compound; symmetry; system; functional; remark; formation energy at the VBM for charge state -1 [eV]
cubic InAs; No. 216; N substitutional on As, in the growth environment that most promotes this defect; ML-r2SCAN+rVV10 with HSE06 band edges; further charges may be stable; 2.98
trigonal K₂TeO₃; No. 147; F substitutional on Te, in the growth environment that most promotes this defect; ML-r2SCAN with HSE06 band edges; further charges may be stable; 4.73
monoclinic ZrO₂; No. 14; Sc substitutional on Zr, in the growth environment that most promotes this defect; ML-r2SCAN with HSE06 band edges; further charges may be stable; 2.57
cryolite (Na₃AlF₆); -; Al self-interstitial, in the growth environment that most promotes this defect; ML-r2SCAN with HSE06 band edges; further charges may be stable; 12.94
trigonal Fr₂GeF₆; No. 164; Sr substitutional on Fr, in the growth environment that most promotes this defect; ML-r2SCAN with HSE06 band edges; further charges may be stable; 8.61
orthorhombic Na₆NBr₃; No. 73; Br self-interstitial, in the growth environment that most promotes this defect; ML-r2SCAN with HSE06 band edges; further charges may be stable; 3.76
monoclinic Na₂HfTe₃; No. 12; Hf vacancy, in the growth environment that most promotes this defect; ML-r2SCAN+rVV10 with HSE06 band edges; further charges may be stable; 2.37
Al7S10; R32; Br on S's site, in the growth that favours it most; ML-r2SCAN+rVV10 with HSE06 band edges; further charges may be stable; 4.62
orthorhombic ordered ZnTe₀.₇₅S₀.₂₅; No. 64; S vacancy, in the growth environment that most promotes this defect; ML-r2SCAN with HSE06 band edges; further charges may be stable; 3.13
monoclinic Li₄P₂S₇; No. 15; Li self-interstitial, in the growth environment that most promotes this defect; ML-r2SCAN with HSE06 band edges; further charges may be stable; 4.34
rhombohedral MoSeS; No. 160; H interstitial defect, in the growth environment that most promotes this defect; ML-r2SCAN+rVV10 with HSE06 band edges; further charges may be stable; 3.32
Ba3Sr3Mo2N8; P212121; Mo on Sr's site, in the growth that favours it most; ML-r2SCAN with HSE06 band edges; further charges may be stable; 6.73
trigonal ZrSe₂; No. 164; C substitutional on Se, in the growth environment that most promotes this defect; ML-r2SCAN+rVV10 with HSE06 band edges; further charges may be stable; 3.36
triclinic Ag₂HfO₂(SO₄); No. 2; vanadium substitutional on Hf, in the growth environment that most promotes this defect; ML-r2SCAN with HSE06 band edges; further charges may be stable; 3.37
Cu2Al2Te3Se; C2; Mg on Cu's site, in the growth that favours it most; ML-r2SCAN+rVV10 with HSE06 band edges; further charges may be stable; 3.82
cubic MgCa₃O₄; No. 215; Ca vacancy, in the growth environment that most promotes this defect; ML-r2SCAN with HSE06 band edges; further charges may be stable; 4.82
orthorhombic Al₂Mo₃O₁₂; -; F substitutional on O, in the growth environment that most promotes this defect; ML-r2SCAN with HSE06 band edges; further charges may be stable; 7.30
Mn2HgCdS4; I-42m; Dy on Cd's site, in the growth that favours it most; ML-r2SCAN with HSE06 band edges; further charges may be stable; 4.12
orthorhombic ordered Mg₀.₅Cd₀.₅Te; No. 26; H interstitial defect, in the growth environment that most promotes this defect; ML-r2SCAN+rVV10 with HSE06 band edges; further charges may be stable; 3.16
tetragonal Sr₂OF₂; No. 132; C substitutional on O, in the growth environment that most promotes this defect; ML-r2SCAN+rVV10 with HSE06 band edges; further charges may be stable; 7.48
K2GeSe3; P-1; interstitial H, in the growth that favours it most; ML-r2SCAN+rVV10 with HSE06 band edges; further charges may be stable; 3.09
tetragonal In₃AsS₃; No. 139; In vacancy, in the growth environment that most promotes this defect; ML-r2SCAN with HSE06 band edges; further charges may be stable; 2.47
HgAu2GeSeS3; Cm; Hg on Au's site, in the growth that favours it most; ML-r2SCAN+rVV10 with HSE06 band edges; further charges may be stable; 1.95
orthorhombic BaCu₆Si₂S₈; No. 57; H interstitial defect, in the growth environment that most promotes this defect; ML-r2SCAN with HSE06 band edges; further charges may be stable; 3.03
LiGaGe; F-43m; Li vacancy, in the growth that favours it most; ML-r2SCAN with HSE06 band edges; further charges may be stable; 0.18
Ag3NbS4; P-43m; interstitial H, in the growth that favours it most; ML-r2SCAN+rVV10 with HSE06 band edges; further charges may be stable; 3.87
monoclinic ZnGd₂O₄; No. 15; Pb substitutional on Gd, in the growth environment that most promotes this defect; ML-r2SCAN with HSE06 band edges; further charges may be stable; 2.90
cubic Mg₆GeO₈; No. 225; Mg vacancy, in the growth environment that most promotes this defect; ML-r2SCAN with HSE06 band edges; further charges may be stable; 5.50
monoclinic InGa₂Te₃; No. 12; H interstitial defect, in the growth environment that most promotes this defect; ML-r2SCAN+rVV10 with HSE06 band edges; further charges may be stable; 2.46
trigonal Mg₃Sb₂; No. 164; N substitutional on Sb, in the growth environment that most promotes this defect; ML-r2SCAN+rVV10 with HSE06 band edges; further charges may be stable; 2.61
hexagonal GaS; No. 187; N substitutional on S, in the growth environment that most promotes this defect; ML-r2SCAN+rVV10 with HSE06 band edges; further charges may be stable; 2.69
monoclinic AgInSeS; No. 9; N substitutional on Se, in the growth environment that most promotes this defect; ML-r2SCAN+rVV10 with HSE06 band edges; further charges may be stable; 4.15